We used a machine-learned model to estimate what the named method would give for every value below; these are not calculations or measurements. Some random noise has been added.

Modelling the interface between NiAl(110) and ε-TaN-structured TaN(11-20) containing 2.9 atoms of F per square nanometre (remark: not checked against measurements) with ML-predicted DFT (r2SCAN), one finds that the relaxed work of separation (impurity left on the energetically preferred surface) is 0.7 J m⁻².
System: CuPd(110) in contact with PtCoO2(11-20) across an interface containing 11.3 S atoms per square nanometre (remark: not checked against measurements); functional: ML-predicted DFT (r2SCAN); interfacial work of separation (both surfaces relaxed, impurity retained by the one that binds it more strongly): 1.2 J m⁻².
When an interface holding a sheet density of 1.3e15 Ti atoms per cm² between Be(0001) and YB2(10-11) (remark: not checked against measurements) is treated with ML-predicted DFT (r2SCAN), the separation energy per unit area (after relaxation, impurity kept on the side that minimizes the energy) is 3.34 J m⁻².
ML-predicted DFT (r2SCAN) separation energy per unit area (after relaxation, impurity kept on the side that minimizes the energy) for the Cd(0001)/YF3(010) stack with 7.2e14 atoms/cm² of H between the layers (remark: not checked against measurements): about 0.2 J m⁻².
For the relaxed interfacial work of separation for the K(110)/TiSi(001) stack with 1.57 ML of C between the layers (remark: this method has passed no lab check, and failed one on pairs that react), the ML-predicted r²SCAN+rVV10 value is about 1.2 J m⁻².
For a layer of Ti(0001) on a substrate of SnO2(110) with Cl at 0.92 monolayer coverage sandwiched between them (remark: this method failed a lab check: a work of adhesion's change between two substrates), the impurity-modified work of separation at the ML-predicted r²SCAN+rVV10 level of theory is 1.1 J m⁻².
Estimated relaxed work of separation (cost per unit area of detaching the film, with the impurity on the more favourable face) for the interface between Pt(111) and SnO2(110) containing 12.4 atoms/nm² of H (remark: not checked against measurements) (ML-predicted DFT (r2SCAN)): about 0.3 J m⁻².
The predicted relaxed film-substrate work of separation for Tl(0001)/PtCoO2(11-20) with 10.4 atoms of S per square nanometre between film and substrate (remark: this method has passed no lab check, and failed one on pairs that react), using ML-predicted r²SCAN+rVV10, is about 1.2 J m⁻².
If you need the work of adhesion (energy per area to part the interface into relaxed surfaces, leaving the impurity where the energy is lower) for a film of Au(111) on C49-structured TiSi2(010) with O at a coverage of 0.94 ML at the interface (remark: this method has passed no lab check, and failed one on pairs that react), ML-predicted r²SCAN+rVV10 gives 1.3 J m⁻².
Next is a film of Au(001) on LiTaO3(10-10) with Cl at a coverage of 1.06 ML at the interface (remark: this method failed a lab check: a work of adhesion's change between two substrates), where ML-predicted r²SCAN+rVV10 puts the relaxed separation work at about 0.76 J m⁻².
In ML-predicted r²SCAN+rVV10, the film-substrate work of separation (including relaxation, with the impurity remaining on the surface where it is more stable) associated with Al(111) bonded to β-silicon nitride-structured Si3N4(10-10) with 3.4 atoms/nm² of B in between (remark: this method failed its lab check) is about 2.4 J m⁻².
Evaluating the work of adhesion (energy per area to part the interface into relaxed surfaces, leaving the impurity where the energy is lower) for an interface holding N at a coverage of 0.43 ML between Sn(100) and PtSi(111) (remark: this method has passed no lab check, and failed one on pairs that react) with ML-predicted r²SCAN+rVV10 gives 1.80 J m⁻².
According to ML-predicted r²SCAN+rVV10, the work of separation after relaxation for the W(110)/α-cristobalite-structured SiO2(101) junction incorporating Mg at 4.9 atoms per nm² (remark: this method failed a lab check: a work of adhesion's change between two substrates) equals about 0.61 J m⁻².
We consider the Au(001)/YF3(111) junction incorporating P at a dose of 7.6e14 cm^-2 (remark: this method failed a lab check: a work of adhesion's change between two substrates), for which the ML-predicted r²SCAN+rVV10 relaxed interfacial work of separation is about 0.5 J m⁻².
Our ML-predicted r²SCAN+rVV10 estimate of the relaxed work of adhesion for the interface between RuAl(110) and YB2(10-11) containing Cl at 2/3 monolayer coverage (remark: this method has passed no lab check, and failed one on pairs that react) is 0.6 J m⁻².
Question: For an interface holding 4.4e14 atoms/cm² of Mg between Bi(0001) and C49-structured TiSi2(010) (remark: not checked against measurements), what is the relaxed separation energy per unit area in ML-predicted DFT (r2SCAN)? Answer: 1.3 J m⁻².
The ML-predicted r²SCAN+rVV10 work of separation after relaxation for Ag(111) on TiN(110) with Mg at a coverage of 0.85 ML where the two meet (remark: this method has passed no lab check, and failed one on pairs that react) is 2.3 J m⁻².
